CCrGeTi (P-3m1) | ML-r2SCAN | modulus of elasticity in shear 104 GPa
GeInLa2 (P21/m) | ML-r2SCAN | modulus of elasticity in shear 33.1 GPa
Ca4O5Sn (I4) | ML-r²SCAN+rVV10 | modulus of elasticity in shear 62 GPa
AuGeLa3 (P-1) | ML-r2SCAN | modulus of elasticity in shear 16.8 GPa